Estimated by a model fitted to DFT

crystal, method, remark, ideal work of separation [J/m^2]
Chevrel-phase Mo3Te4(10-11) deposited on fcc Pb(100), ML-r2SCAN+rVV10, -, 0.7
ZrSi2-type HfGe2(010) deposited on orthorhombic BaPd(111), ML-r2SCAN+rVV10, -, 1.86
Ce(111) on TaSi2(11−21) (C40 structure), ML-r2SCAN+rVV10, "this method has passed no lab check, and failed one on pairs that react", 3.06
Imm2 Cu2SnTe3(010) on F-43m InAs(110), ML-r2SCAN+rVV10, this method failed a lab check: work of separation, 1.02
α-Pt2Si(100) deposited on orthorhombic Sb2Se3(100), ML-r2SCAN+rVV10, this method failed a lab check: work of separation, 0.96
tetragonal Sr2TiO4(001) deposited on cubic SrZrO3(110), ML-r2SCAN+rVV10, -, 0.97
γ′-Cu3Al(021) deposited on tetragonal BaHfN2(001), ML-r2SCAN+rVV10, this method failed a lab check: work of separation, 1.53
hexagonal Zr3Al3C5(0001) deposited on MAX-phase Ti2GaN(0001), ML-r2SCAN+rVV10, -, 3.88